SrIn2As2 in P6_3/mmc by ML-r2SCAN+rVV10 => static dielectric constant 17
CaCdSn2S4 in R3m by ML-r2SCAN and r2SCAN+rVV10 => static dielectric constant 52